These calculated values have been blurred a little, so none is exact.

For a system consisting of diffusion of interstitial N in orthorhombic YF₃ (Pnma, -3 charge state) (remark: r2SCAN's barrier changed by +0.31 eV from the smaller supercell to the larger, so it may not be converged in the cell's size), the approximate DFT-r2SCAN upper bound on the migration barrier (in all three dimensions) is 2.16 eV.
With exchange and correlation described by approximate DFT-HSE06, the binding energy (positive if they attract) (between neutral defects) for a Si–F defect pair (Si(Ga)–Fᵢ) in wurtzite GaN (P6₃mc) (remark: F_i can rearrange into a lower defect) is 3.3 eV.
With approximate DFT-r2SCAN, the segregation energy (from the interior of Si) for Sb in place of Ge or Si at the interface of Si on Si0.75Ge0.25(001) (1.66×10¹⁴ per cm²) (remark: the alloy is an ordered stand-in) is 0.05 eV.
The entry for Lu on Hf's site next to W on Hf's site in monoclinic HfO2 (P21/c) records the approximate DFT-r2SCAN transition level above valence band (+1/0) as about 2.7 eV.
Within approximate DFT-HSE06, the metastable transition level above valence band (+4/+3) for an In–S defect pair (In(Hf)–S(O)) in m-HfO₂ (remark: a level of In_Hf–S_O may be missing) comes to about 0.79 eV.
For ZrS3 on ZrNCl (remark: this method failed a lab check: barrier for holes), we find the approximate r²SCAN+rVV10 with HSE06 band edges hole barrier from the lower sheet into the upper to be -0.49 eV.
The table lists the approximate DFT-r2SCAN upper bound on the migration barrier (in all three dimensions) for Zn migration by the interstitial mechanism in SiO2 (P3221, α-quartz, charge +2) as 1.02 eV.
Checked the approximate r²SCAN+rVV10 work of separation for orthorhombic Sr₂Nb₂O₇(010) with a tetragonal Cu₂S(101) overlayer and got 0.6 J/m².
With approximate DFT-HSE06, the binding energy (positive if they attract) (C_O(-1) + Ga_Al(0) → C_O–Ga_Al(-1)) for a C–Ga defect pair (C(O)–Ga(Al)) in α-Al₂O₃ (R3̄c) is 0.63 eV.
For a C–F defect pair (C(Si)–Fᵢ) in zinc-blende SiGe (F4̄3m, ordered alloy structure) (remark: the host may rearrange around C_Si–F_i(0); C_Si–F_i(-1) can rearrange into a lower defect), approximate DFT-HSE06 gives the metastable transition level below conduction band (0/-1) as about 0.48 eV.
We report the approximate r²SCAN with HSE06 band edges hole barrier for Y2Au on Si(001) (remark: this method failed its lab check) as 1.51 eV.
